Ag(100) contact on Ca2V2O7(001); ML-r2SCAN+rVV10 with HSE06 band edges (remark: this method failed a lab check); electron barrier 0.57 eV
Fm-3m Cu(110) on R-3 NiTiO3(0001); ML-r2SCAN+rVV10 with HSE06 band edges (remark: this method failed a lab check); electron barrier 1.35 eV
CrB(010) contact on MgI2(0001); ML-r2SCAN+rVV10 with HSE06 band edges (remark: this method failed a lab check); electron barrier 0.62 eV
Cmcm NiB(111) on R-3c InF3(10-14), fit 2; ML-r2SCAN+rVV10 with HSE06 band edges (remark: this method failed a lab check); electron barrier 1.52 eV
Zr3Al3C5(0001) contact on La2O2S(0001); ML-r2SCAN+rVV10 with HSE06 band edges (remark: this method failed a lab check); electron barrier 0.72 eV
Bi(01-12) contact on RuSe2(100); ML-r2SCAN+rVV10 with HSE06 band edges (remark: this method failed a lab check); electron barrier 0.01 eV
Ta2Te3(20-1) contact on CaAgAs(10-10); ML-r2SCAN+rVV10 with HSE06 band edges (remark: this method failed a lab check); electron barrier 0.30 eV
Pm-3m ScPd3(100) on P4/nmm SnO(001); ML-r2SCAN+rVV10 with HSE06 band edges (remark: this method failed a lab check); electron barrier -0.08 eV
Zn(0001) contact on NbBO4(110); ML-r2SCAN+rVV10 with HSE06 band edges (remark: this method failed a lab check); electron barrier 0.41 eV
Co2FeSi(100) contact on CuScO2(11-20); ML-r2SCAN+rVV10 with HSE06 band edges (remark: this method failed a lab check); electron barrier 1.77 eV
P63/mmc Ru(10-10) on I-4 ZnAl2Se4(100); ML-r2SCAN+rVV10 with HSE06 band edges (remark: this method failed a lab check); electron barrier 1.92 eV
CuAl(001) contact on SrAs(10-10), lattice match 2; ML-r2SCAN+rVV10 with HSE06 band edges (remark: this method failed a lab check); electron barrier 0.00 eV
δ-NbN(100) contact on NaHF2(01-12); ML-r2SCAN+rVV10 with HSE06 band edges (remark: this method failed a lab check); electron barrier 1.52 eV
Mg(0001) contact on CaZrO3(100); ML-r2SCAN+rVV10 with HSE06 band edges (remark: this method failed a lab check); electron barrier 0.79 eV
P6/mmm TaB2(10-11) on I41/amd ZrSiO4(100); ML-r2SCAN+rVV10 with HSE06 band edges (remark: this method failed a lab check); electron barrier 1.82 eV
Ti2AlN(0001) contact on CuGaS2(110), lattice match 2; ML-r2SCAN+rVV10 with HSE06 band edges (remark: this method failed a lab check); electron barrier 0.57 eV